Surrogate-model predictions

formula; method; work of separation W_sep [J/m^2]
Co2MnSn(100) (Fm-3m) grown on Co2FeAl(100) (Fm-3m); estimated r2SCAN+rVV10; 5.69